Machine-learning estimates, not calculations

crystal	functional	work of separation W_sep [J/m²]
orthorhombic Nb3B4(001)/cubic Fe4N(110) stack	estimated r2SCAN+rVV10	4.35